Estimates, from a fitted model

For each compound: ML-estimated highest phonon frequency [cm⁻¹]; ML-estimated formation energy [eV/atom]; ML-estimated melting point [K]; ML-estimated bulk modulus B [GPa]
AlO20P5W2 is 1342 -2.4 1123 42.7
Cs2O7W2 is 963 -2.3 1105 39.6
Cu2O4Ti is 770 -1.9 1539 110
Ga2Zr5 is 239 -0.45 1727 102
Cl9Cs3V2 is 363 -1.9 850 13.6
Yb3GaN is 331 -0.9 1475 74
BaAlSnH is 1150 -0.56 1030 39.7
Rb1.99K0.01PtC2 is 1885 -0.10 1180 36.0